Learned estimates of DFT results for real and hypothetical materials.

Mo(110)/1L Sb₂Te₃ / ML-r2SCAN+rVV10 / unrelaxed separation energy per unit area 2.92 J m-2
Td-MoTe₂/1L PdS₂ / ML-r2SCAN+rVV10 / unrelaxed separation energy per unit area 0.28 J m-2